compound; space group; system; method; remark; result
Ni(001) coating on BeAl2O4(101) (olivine type); -; -; ML-r²SCAN+rVV10 with HSE06 band edges; -; n-type Schottky barrier height 4.55 eV
La2Sc4Ga3N9; P-1; N on Ga's site; ML-r²SCAN with HSE06 band edges; further charges may be stable; trap level E_t − E_v (+/0) 1.24 eV
amorphous Th49Si42Y9 oxide; -; -; ML-HSE06; a learned potential made the glass; predicted E_g (with band tails) 5.60 eV
Be4HfO7Sr; P63mc; neutral O vacancy (VO), under oxygen-rich conditions; ML-r²SCAN+rVV10; -; ΔE_f 7.45 eV
BaMgO6Se2; P21/c; -; ML-r²SCAN+rVV10; -; hole effective mass 4.9 m_e
GaSe3Y4; Pm-3m; -; ML-r²SCAN+rVV10; -; formation energy -1.79 eV atom⁻¹
CaF6Sn; P-31c; -; ML-r²SCAN+rVV10; -; predicted bandgap energy 6.70 eV
SSeW; P2/c; -; ML-r²SCAN+rVV10; -; average LTC at room temperature excluding isotope scattering, from r2SCAN Boltzmann transport calculations 45 W/(m·K)